Estimated by a model fitted to DFT

Within ML-estimated HSE06 hybrid DFT, substitutional Nb on the Al site complexed with substitutional Sn on the Al site in α-Al$_2$O$_3$ (remark: shallow levels aren't counted) is found to have a transition level above valence band (-2/-3) of 7.81 eV.
Within estimated HSE06 hybrid DFT, substitutional C on the O site complexed with substitutional Cu on the Hf site in o-HfO$_2$ [#29] is found to have a binding energy (positive if they attract) (Fermi level at mid-gap) of 4.13 eV.
Al on Si's site next to interstitial Cu in 4H-SiC [P63mc] was studied in ML-predicted HSE06 hybrid DFT, where its binding energy (positive if they attract) (between neutral defects) equals 3.41 eV.
Within estimated HSE06 hybrid DFT, an interstitial H atom complexed with an interstitial N atom in low quartz (SiO$_2$) is found to have a binding energy (positive if they attract) (H_i(-1) + N_i(-1) → H_i–N_i(-2)) of -0.45 eV.
A substitutional B dopant complexed with an interstitial Ni atom in cubic diamond (C) was studied in ML-HSE06 hybrid DFT (remark: shallow levels aren't counted), where its transition level above valence band (0/-1) equals 3.59 eV.
Within surrogate HSE06 hybrid DFT, substitutional Sc on the Zr site complexed with an interstitial vanadium atom in m-ZrO$_2$ is found to have a binding energy (positive if they attract) (Sc_Zr(-1) + vanadium_i(+3) → Sc_Zr–vanadium_i(+2)) of 1.04 eV.
An interstitial H atom complexed with an interstitial Ni atom in Si-I was studied in estimated HSE06 hybrid DFT (remark: shallow levels aren't counted), where its transition level above valence band (+1/-1) equals 0.63 eV.